Properties predicted by machine learning (not simulated directly)

Pb4Fe3YO4(BO3)4 [P2_1/c] by ML-r2SCAN+U+rVV10 => maximum magnetic moment on an individual atom 4.0 μB
Mg16CuSi7O32 [P1] by ML-r2SCAN meta-GGA => maximum magnetic moment on an individual atom 0.72 μB
MnTcO4Cl [Aem2] by ML-r2SCAN+U => maximum magnetic moment on an individual atom 4.1 μB
Rb2SrCu3F12 [C2/m] by ML-r2SCAN meta-GGA => maximum magnetic moment on an individual atom 0.73 μB
Y3CrS6 [Pnnm] by ML-r2SCAN meta-GGA => maximum magnetic moment on an individual atom 2.73 μB
Mn4Cu8Si3GeO16 [P2] by ML-r2SCAN+U => maximum magnetic moment on an individual atom 4.2 μB
CuAu3S6 [P-31c] by ML-r2SCAN meta-GGA => maximum magnetic moment on an individual atom 0.238 μB
LiMg3Zn2In11Co [P4mm] by ML-r2SCAN meta-GGA => maximum magnetic moment on an individual atom 1.09 μB
Ni3Cu [R-3m] by ML-r2SCAN meta-GGA => maximum magnetic moment on an individual atom 0.73 μB
LuMg6Co2BrO9 [Pm-3m] by ML-r2SCANh => maximum magnetic moment on an individual atom 2.49 μB
SrZrMn2N2 [P4_2/nnm] by ML-r2SCAN meta-GGA => maximum magnetic moment on an individual atom 3.18 μB
TiGaCo4Zn2 [P4/mmm] by ML-DFT (PBEsol) => maximum magnetic moment on an individual atom 0.354 μB